Surrogate-model predictions

surrogate r2SCAN+rVV10 gives a Sn(101)/Ca(111) junction an interfacial work of separation of 1.8 J/m^2.
surrogate r2SCAN+rVV10 predicts that a Ca2Si(001)/ZnWO4(010) junction has an interfacial work of separation of 1.33 J/m^2.
surrogate r2SCAN+rVV10 predicts that the Ce(111)/B-terminated MoB2(0001) interface (remark: this method has passed no lab check, and failed one on pairs that react) has an interfacial work of separation of 4.16 J/m^2.
surrogate r2SCAN+rVV10 gives a ScB2(0001)/TiAl3(001) junction an interfacial work of separation of 5.71 J/m^2.
surrogate r2SCAN+rVV10 gives a NiB(010)/LaMg2(100) junction an interfacial work of separation of 2.32 J/m^2.
surrogate r2SCAN+rVV10 predicts that a ZrN(100)/Nb4AlC3(0001) junction has an interfacial work of separation of 2.45 J/m^2.
surrogate r2SCAN+rVV10 gives P-3m1 Sc2C(0001) on P-3m1 CaI2(0001) (remark: this method failed a lab check: work of separation) an interfacial work of separation of 0.29 J/m^2.
surrogate r2SCAN+rVV10 gives a Hf(10-11)/SiS2(010) junction (remark: this method failed a lab check: work of separation) an interfacial work of separation of 1.72 J/m^2.
surrogate r2SCAN+rVV10 predicts that the Cu3Au(111)/B-terminated MoB2(0001) interface (remark: this method has passed no lab check, and failed one on pairs that react) has an interfacial work of separation of 2.92 J/m^2.
surrogate r2SCAN+rVV10 predicts that a K(111)/WSe2(0001) junction (remark: this method failed a lab check: work of separation) has an interfacial work of separation of 0.54 J/m^2.
surrogate r2SCAN+rVV10 predicts that a HfH2(101)/CsPbF3(100) junction (remark: this method failed a lab check: work of separation) has an interfacial work of separation of 0.73 J/m^2.
surrogate r2SCAN+rVV10 gives the CuZn(110)/TaC(001) interface (remark: this method has passed no lab check, and failed one on pairs that react) an interfacial work of separation of 2.03 J/m^2.
surrogate r2SCAN+rVV10 predicts that Fd-3m YPt2(110) on Pm-3m MgPd(110) has an interfacial work of separation of 2.5 J/m^2.
surrogate r2SCAN+rVV10 gives F-43m SiGe(110) on R-3m LiCoO2(10-14) an interfacial work of separation of 1.35 J/m^2.
surrogate r2SCAN+rVV10 gives a Ca(111)/SrCO3(001) junction (remark: this method failed a lab check: work of separation) an interfacial work of separation of 0.68 J/m^2.